Crystal  Space group  Method  Maximum longitudinal piezoelectric stress coefficient [C m⁻²]
strontium plutonium zirconium fluoride (Sr2Pu2ZrF14)  P-4, #81  ML-r2SCAN+U and HSE06  0.19
HLaSe2  R3m, #160  ML-r2SCAN+U+rVV10 and HSE06  0.28
Mg2HgCSe3Te  Cm  ML-r²SCAN  0.30
copper chromium tin oxide (CuCrSnO6)  P4_2nm, #102  ML-r2SCAN and PBEsol+U  0.41
CaNiO6TaY  Pc, #7  ML-r2SCAN+U and HSE06  0.37
F3S2Ti2  Cc, #9  ML-r2SCAN+U and HSE06  0.52
CaF5Sb  Cc, #9  ML-r²SCAN  0.60
AlScSe2Te2Zn  P1, #1  ML-r2SCAN+rVV10 and r2SCAN  0.21
C4Ni3O12Sr  R32, #155  ML-r2SCAN+U and HSE06  0.41
calcium niobium nitride (Ca2NbN3)  Cmc2_1, #36  ML-r²SCAN  1.73
Hg2P4SiSn  I-4, #82  ML-r²SCAN  0.18
scandium cobalt oxide (Sc3CoO6)  Cmc2_1, #36  ML-r2SCAN+U and HSE06  0.64
silver hexafluorotitanate (Ag2TiF6)  P-62m, #189  ML-r²SCAN  0.34
wurtz-stannite CdLi2S4Sn  -  ML-r²SCAN  0.37
magnesium gallium indium telluride (MgGaInTe4)  I-4, #82  ML-r2SCAN+rVV10 and r2SCAN  0.13
Sr2GdCu2GaS7  Ima2  ML-r2SCAN and HSE06  0.40
AsGa2Sb  P-4m2, #115  ML-r2SCAN+rVV10 and r2SCAN  0.28
Hg2GeSiN4  I-4  ML-r²SCAN  0.61
Ag2GeTe4Zn  I-4, #82  ML-r2SCAN+rVV10 and r2SCAN  0.09
BaGe3O9Sn  P-6c2, #188  ML-r²SCAN  0.05
AuS7SiTb3  P6_3, #173  ML-r²SCAN  0.96
SnHNO3  Cc  ML-r2SCAN+rVV10 and r2SCAN  0.90
BeGe2O7Sr2  P-42_1m, #113  ML-r²SCAN  0.15
MgSc2O4  R3m  ML-r²SCAN  0.22
calcium magnesium oxide (CaMgO2)  P3_121, #152  ML-r²SCAN  1.20
Br2Hg3Se2  I2_13, #199  ML-r2SCAN+rVV10 and r2SCAN  0.24
O4P3Sm4  Amm2, #38  ML-r²SCAN  0.43
copper zirconium molybdenum sulfide (Cu6ZrMoS8)  F-43m, #216  ML-r²SCAN  0.12
AsBe2P3Sn2  C222, #21  ML-r²SCAN  0.05
F9Fe3OV  Cc, #9  ML-r2SCAN+U and HSE06  0.24
barium osmium fluoride (Ba5OsF8)  I-4, #82  ML-r2SCAN and HSE06  0.18
RaCaGa4O8  Imm2  ML-r²SCAN  1.07